| compound | space group | method | estimated VBM–CBM gap [eV] |
|---|---|---|---|
| monoclinic Mg$_2$CrO$_4$ | No. 15 | ML-HSE06 | 2.24 |
| orthorhombic ordered CuTa$_{1.5}$Nb$_{0.5}$Hf$_4$ | No. 17 | ML-HSE06 | 0.00 |
| cubic NaAg$_3$O$_4$ | No. 223 | ML-HSE06 | 0.00 |
| rhombohedral Rb$_2$FeAlCl$_6$ | No. 148 | ML-HSE06 | 2.37 |